{"compound": "Y₁₃Zn₃Co₃Sn₆P₅", "space_group": "P4/nmm", "method": "ML-DFT (r2SCAN)", "resistivity times mean free path along best axis [×10⁻¹⁶ Ω m²]": 33.6}